{"compound": "DyReB4(110) slab", "space_group": "F-43m, No. 216", "method": "an ML model of the study of adsorption in HSE06 (starting from r²SCAN's structures)", "HSE06 ΔE_ads(H) [eV]": -1.23}
{"compound": "Ti6CP2", "space_group": "P4_2/mnm, No. 136", "method": "ML-r²SCAN", "electrical resistivity at 300 K [μΩ-cm]": 48}
{"compound": "amorphous Zr0.48Hf0.39La0.13Ox", "method": "ML-r²SCAN+rVV10", "remark": "a learned potential made the glass", "elastic modulus [GPa]": 132}
{"compound": "R-3c Al2O3(11-23) on P-31c Ti3O(0001)", "method": "ML-r²SCAN+rVV10", "remark": "this method failed a lab check", "work of interfacial separation [J/m²]": 3.01}
{"compound": "GdY2ScN4", "space_group": "P2_1, No. 4", "method": "ML-r²SCAN", "remark": "without LO-TO splitting", "highest optical phonon frequency at Γ [cm^-1]": 579}
{"compound": "amorphous Si0.42Zr0.22Na0.21Ta0.15Ox", "method": "ML-r²SCAN with HSE06's shift", "remark": "a learned potential made the glass; this method failed a lab check", "predicted Tauc band gap [eV]": 5.38}
{"compound": "Y3ScAu4S12", "space_group": "Pm, No. 6", "method": "ML-r²SCAN+rVV10", "predicted electronic band gap [eV]": 0.87}
{"compound": "La2MnS4", "space_group": "P4/ncc, No. 130", "method": "ML-r²SCAN", "bulk modulus K [GPa]": 63}